{"compound": "BaZn3O4", "space_group": "P3m1", "method": "ML-r²SCAN", "size of hydrostatic d [pC/N]": 0.63}
{"compound": "YSiGe2N5", "space_group": "No. 79", "method": "ML-r²SCAN", "size of hydrostatic d [pC/N]": 2.97}